Machine-learning estimates, not calculations

## cubic LuMg(110) with an orthorhombic Pd₃Te₂(021) overlayer
ML-r2SCAN+rVV10 results
work of separation: 2.99 J/m²